Estimates, from a fitted model

Table. ML-estimated Debye temperature [K].
ZrCu2Sn = 289
ScTi6Ge6 = 493
Pr4MgRh = 172
GeRh2S4 = 385
Ba2Mn2CoAs2O2 = 267
EuPdTe3 = 160
Tb2B5 = 585
HfAlGe3 (I4mm, #107) = 358